Rough figures, taken from calculations and perturbed at random

| crystal | case | functional | remark | pair binding energy (Sn_{Hf} (q = 0) + Sr_{Hf} (q = +1) ⇌ (Sn_{Hf}-Sr_{Hf}) (q = +1), energy released on pairing) [eV] |
|---|---|---|---|---|
| monoclinic hafnia | Sn_{Hf}–Sr_{Hf} center | approximate HSE06 hybrid DFT | the host may rearrange around Sn_Hf–Sr_Hf(+1); a lower state of Sn_Hf–Sr_Hf(+1) may be missing; the host may rearrange around Sr_Hf(+1) | -0.13 |